Surrogate-model predictions

Formula, Space group, Case, Method, Result
diamond cubic Si, -, H interstitial defect paired with a substitutional Se atom, surrogate HSE06, binding energy (positive if they attract) (Se_Si(0) + H_i(+1) → Se_Si–H_i(+1)) 1.77 eV
monoclinic ZrO2, P21/c, Re on Zr's site next to interstitial Ni, ML-HSE06, binding energy (positive if they attract) (Re_Zr(+2) + Ni_i(+1) → Re_Zr–Ni_i(+3)) -0.06 eV
beta-Si3N4, P63/m, Ge on Si's site next to Sn on Si's site, estimated HSE06, binding energy (positive if they attract) (Fermi level at mid-gap) -0.09 eV
hexagonal GaN, -, Se on the N site paired with Li on the Ga site, ML-HSE06, binding energy (positive if they attract) (Li_Ga(0) + Se_N(+1) → Li_Ga–Se_N(+1)) 1.33 eV
cuprite (Cu2O), -, Sc on the Cu site paired with Mg on the Cu site, estimated HSE06, binding energy (positive if they attract) (Mg_Cu(0) + Sc_Cu(+1) → Mg_Cu–Sc_Cu(+1)) 0.65 eV
diamond (C), -, substitutional Si atom paired with a substitutional Sc atom, ML-predicted HSE06, binding energy (positive if they attract) (between neutral defects) -0.48 eV
4H-SiC, P63mc, As on Si's site next to interstitial Cr, ML-HSE06, binding energy (positive if they attract) (between neutral defects) 0.9 eV
h-BN, -, Na on the B site paired with antisite B on the N sublattice, ML-estimated HSE06, binding energy (positive if they attract) (B_N(0) + Na_B(-1) → B_N–Na_B(-1)) 2.68 eV
alpha-CaF2, -, W on the Ca site paired with C on the F site, estimated HSE06, binding energy (positive if they attract) (C_F(-2) + W_Ca(-1) → C_F–W_Ca(-3)) 1.19 eV
alpha-quartz SiO2, P3221, Ag on Si's site next to Y on Si's site, ML-predicted HSE06, binding energy (positive if they attract) (Ag_Si(-2) + Y_Si(-1) → Ag_Si–Y_Si(-3)) -0.71 eV
2H-WS2, "P63/mmc, No. 194", Li on the W site paired with As on the S site, ML-estimated HSE06, binding energy (positive if they attract) (As_S(0) + Li_W(0) → As_S–Li_W(0)) 1.34 eV
wurtzite AlN, -, Fe interstitial defect paired with Li on the Al site, estimated HSE06, binding energy (positive if they attract) (Li_Al(-2) + Fe_i(0) → Li_Al–Fe_i(-2)) 0.59 eV